Machine-learning estimates, not calculations

Calculations on P-3m1 TiTe2(0001) on Pnnm Zr2Se(110) with ML-estimated r2SCAN+rVV10 yield a work of separation of 1.85 J/m².